At the ML model of the study of a defect (r2SCAN+rVV10, against HSE06's band edges) level, a Cr-on-Sn substitution (Cr_Sn) in Ag2 Cd1 S2 Se2 Sn1 in C2, No. 5 (remark: further charges may be stable) shows a formation energy of the defect with the Fermi level at mid-gap, under growth conditions that favour it of 1.56 eV.
According to ML-r2SCAN with HSE06 band edges, a Zr-on-Bi substitution (Zr_Bi) in Ag1 Bi2 In1 S5 in Cmc21, No. 36 (at the allowed chemical potentials that minimize its formation energy) (remark: further charges may be stable) has a defect formation enthalpy with the Fermi energy at midgap of 1.13 eV.
At the ML-r2SCAN with HSE06 band edges level, a missing Se atom (v_Se) in ordered Zn0.25Hg0.75Se in P-43m, No. 215 (at the allowed chemical potentials that minimize its formation energy) (remark: further charges may be stable) shows a defect formation enthalpy with the Fermi energy at midgap of 0.50 eV.
According to ML-r2SCAN with HSE06 band edges, a Zn interstitial (Zn_i) in Li10 P4 Zn1 in P-43m, No. 215 (at the allowed chemical potentials that minimize its formation energy) (remark: further charges may be stable) has a defect formation enthalpy with the Fermi energy at midgap of 2.11 eV.
According to ML-r2SCAN+rVV10 with HSE06 band edges, F on Te's site in CuInTe2 in I-42d (in the growth that favours it most) (remark: further charges may be stable) has a defect formation enthalpy with the Fermi energy at midgap of 1.80 eV.
At the ML model of the study of a defect (r2SCAN, against HSE06's band edges) level, Ag in an interstitial position (Ag_i) in Cu2 Ge1 S3 in Cc, No. 9 (remark: further charges may be stable) shows a formation energy of the defect with the Fermi level at mid-gap, under growth conditions that favour it of 1.95 eV.
At the ML-r2SCAN with HSE06 band edges level, an Y-on-La substitution (Y_La) in Ga1 La1 O3 in Pnma, No. 62 (at the allowed chemical potentials that minimize its formation energy) (remark: further charges may be stable) shows a defect formation enthalpy with the Fermi energy at midgap of 0.46 eV.
According to ML-r2SCAN with HSE06 band edges, a Br-on-S substitution (Br_S) in Pt2 Rb1 S3 in R-3m, No. 166 (at the allowed chemical potentials that minimize its formation energy) (remark: further charges may be stable) has a defect formation enthalpy with the Fermi energy at midgap of 2.12 eV.
According to ML-r2SCAN with HSE06 band edges, a N-on-Se substitution (N_Se) in B4 Ba2 Se13 in P21/c, No. 14 (at the allowed chemical potentials that minimize its formation energy) (remark: further charges may be stable) has a defect formation enthalpy with the Fermi energy at midgap of 2.72 eV.
At the ML model of the study of a defect (r2SCAN, against HSE06's band edges) level, Li in an interstitial position (Li_i) in O12 W3 Y2 in Pbcn, No. 60 (remark: further charges may be stable) shows a formation energy of the defect with the Fermi level at mid-gap, under growth conditions that favour it of -0.31 eV.
According to ML-r2SCAN with HSE06 band edges, a P interstitial (P_i) in Al3 P4 Y1 in P-43m, No. 215 (at the allowed chemical potentials that minimize its formation energy) (remark: further charges may be stable) has a defect formation enthalpy with the Fermi energy at midgap of 1.88 eV.
At the ML-r2SCAN+rVV10 with HSE06 band edges level, a Ba-on-Ag antisite (Ba_Ag) in Ag1 Ba1 F1 O1 in P4/nmm, No. 129 (at the allowed chemical potentials that minimize its formation energy) (remark: further charges may be stable) shows a defect formation enthalpy with the Fermi energy at midgap of 2.25 eV.